{"formula": "Mn2NiCaBi4", "sg": "P-4m2, tetragonal", "xc": "ML-r2SCAN+rVV10", "colour CIELAB (L*)": 74.9}
{"formula": "FeIr3W2", "sg": "Aem2, orthorhombic", "xc": "ML-r2SCAN", "interband ε2 (5 eV)": 14.2}